Machine-learning estimates, not calculations

{"compound": "zincite (zinc(II) oxide)", "system": "Cuᵢ-Fe(Zn) associate", "method": "ML-HSE06", "E_bind for n-type limit, EF = Ec (positive = bound) [eV]": 0.3}